Estimated by a model fitted to DFT

[ML-DFT-HSE06] gallium nitride (GaN), Ca atom occupying a Ga lattice site complexed with a Na atom occupying a Ga lattice site: binding energy (positive if they attract) (Ca_Ga(-1) + Na_Ga(0) → Ca_Ga–Na_Ga(-1)) = 0.42 eV
[ML-estimated DFT-HSE06] 3C-SiC (F-43m), Be on Si's site next to O on Si's site: binding energy (positive if they attract) (between neutral defects) = 2.82 eV
[ML-estimated DFT-HSE06] monoclinic hafnia, Br atom occupying an O lattice site complexed with an Y atom occupying a Hf lattice site: binding energy (positive if they attract) (between neutral defects) = 5.29 eV
[estimated DFT-HSE06] α-quartz silica (P3_221), P atom occupying an O lattice site complexed with an interstitial Na atom: binding energy (positive if they attract) (Fermi level at the valence band's top) = -1.44 eV
[surrogate DFT-HSE06] θ-aluminum oxide (C2/m), Cl atom occupying an O lattice site complexed with an interstitial Na atom: binding energy (positive if they attract) (Cl_O(+1) + Na_i(+1) → Cl_O–Na_i(+2)) = -0.37 eV
[estimated DFT-HSE06] zinc-blende InP (F-43m), As on In's site next to Ga on P's site: binding energy (positive if they attract) (As_In(0) + Ga_P(-1) → As_In–Ga_P(-1)) = 1.37 eV
[surrogate DFT-HSE06] alpha-tin monoxide, F atom occupying an O lattice site complexed with a Te atom occupying an O lattice site: binding energy (positive if they attract) (Fermi level at the conduction band's bottom) = 0.2 eV
[ML-DFT-HSE06] beta-Si3N4 (P63/m), Y on Si's site next to interstitial O: binding energy (positive if they attract) (Y_Si(0) + O_i(0) → Y_Si–O_i(0)) = 1.24 eV
[estimated DFT-HSE06] carbon (C) (Fd-3m), substitutional Ni complexed with substitutional O: binding energy (positive if they attract) (between neutral defects) = 4.71 eV
[estimated DFT-HSE06] HfZrO4 (Pc), Be on Zr's site next to interstitial H, an ordered alloy: binding energy (positive if they attract) (between neutral defects) = 5.08 eV
[ML-DFT-HSE06] β-gallium(III) oxide, Br atom occupying an O lattice site complexed with a Ca atom occupying a Ga lattice site: binding energy (positive if they attract) (between neutral defects) = 3.87 eV
[surrogate DFT-HSE06] zircon-type hafnium silicate, Al atom occupying a Hf lattice site complexed with a Zr atom occupying a Hf lattice site: binding energy (positive if they attract) (Fermi level at the conduction band's bottom) = -0.24 eV
[ML-estimated DFT-HSE06] aluminum arsenide (AlAs), O atom occupying an As lattice site complexed with a Ta atom occupying an Al lattice site: binding energy (positive if they attract) (O_As(0) + Ta_Al(+1) → O_As–Ta_Al(+1)) = 1.32 eV
[estimated DFT-HSE06] silicon (Si), substitutional F complexed with substitutional I: binding energy (positive if they attract) (F_Si(+1) + I_Si(+1) → F_Si–I_Si(+2)) = 2.84 eV
[ML-estimated DFT-HSE06] h-boron nitride (P6_3/mmc), C atom occupying a N lattice site complexed with an interstitial F atom: binding energy (positive if they attract) (C_N(0) + F_i(0) → C_N–F_i(0)) = 2.72 eV
[surrogate DFT-HSE06] hexagonal La2O3 (P-3m1), Zn on La's site next to interstitial vanadium (V, which isn't a vacancy): binding energy (positive if they attract) (Zn_La(-1) + vanadium_i(+1) → Zn_La–vanadium_i(0)) = 1.19 eV
[ML-DFT-HSE06] CuAu-I ordered InGaAs2 (P-4m2), Mg on In's site next to Mo on Ga's site, an ordered alloy: binding energy (positive if they attract) (Fermi level at mid-gap) = 0.27 eV
[ML-predicted DFT-HSE06] ZnTe (F-43m), Sb on Zn's site next to interstitial H: binding energy (positive if they attract) (Sb_Zn(-1) + H_i(-1) → Sb_Zn–H_i(-2)) = -0.05 eV
[surrogate DFT-HSE06] monoclinic zirconium dioxide, interstitial K atom complexed with an interstitial vanadium atom: binding energy (positive if they attract) (K_i(+1) + vanadium_i(+2) → K_i–vanadium_i(+3)) = -0.22 eV
[ML-DFT-HSE06] gallium phosphide (GaP), Cd atom occupying a Ga lattice site complexed with a Ta atom occupying a Ga lattice site: binding energy (positive if they attract) (Cd_Ga(-1) + Ta_Ga(+1) → Cd_Ga–Ta_Ga(0)) = 0.46 eV
[ML-estimated DFT-HSE06] 2H-MoS2 (P63/mmc), La on Mo's site next to Zr on Mo's site: binding energy (positive if they attract) (Fermi level at the conduction band's bottom) = -0.76 eV
[ML-DFT-HSE06] rutile TiO2 (P42/mnm), In on Ti's site next to Te on O's site: binding energy (positive if they attract) (Fermi level at the host's own trapped hole's level) = 0.39 eV
[estimated DFT-HSE06] bixbyite scandia, O antisite on the Sc site complexed with a Sb atom occupying a Sc lattice site: binding energy (positive if they attract) (O_Sc(-3) + Sb_Sc(0) → O_Sc–Sb_Sc(-3)) = 1.42 eV
[estimated DFT-HSE06] bixbyite indium(III) oxide (Ia-3), Mg atom occupying an In lattice site complexed with an interstitial vanadium atom: binding energy (positive if they attract) (between neutral defects) = 2.91 eV